Surrogate-model predictions

Compound; Method; Remark; Work of separation [J m-2]
Sc(0001) on TaN(11−20) (ε-TaN structure); surrogate r²SCAN+rVV10; this method has passed no lab check, and failed one on pairs that react; 3.94
Cmmm Nb5B6(010) on P63/mmc Hf2S(10-12); surrogate r²SCAN+rVV10; -; 4.66
cubic ZnS(110) with a monoclinic Ga2Se3(010) overlayer; surrogate r²SCAN+rVV10; -; 1.15
Pm-3m Sc3InN(110) on I4/m Hf5Te4(110); surrogate r²SCAN+rVV10; -; 1.33
cubic TiRe(100) with a cubic TaC(100) overlayer; surrogate r²SCAN+rVV10; -; 6.81
orthorhombic HfTe5(010) with a rhombohedral Bi(0001) overlayer; surrogate r²SCAN+rVV10; -; 0.31
cubic CuAu3(111) with a monoclinic NbSb2(10-1) overlayer; surrogate r²SCAN+rVV10; -; 1.5
cubic KCl(100) with a hexagonal Mo2GaC(10-10) overlayer; surrogate r²SCAN+rVV10; this method failed a lab check: work of separation; 0.28
cubic YSe(100) with a cubic Al(100) overlayer; surrogate r²SCAN+rVV10; -; 1.64
trigonal Ti2O(0001) with a cubic NiSi2(111) overlayer; surrogate r²SCAN+rVV10; -; 4.03
P4/nmm ZrS(001) on F-43m InP(100); surrogate r²SCAN+rVV10; this method failed a lab check: work of separation; 0.85
tetragonal CoGa3(001) with a tetragonal NbRu(101) overlayer; surrogate r²SCAN+rVV10; -; 3.65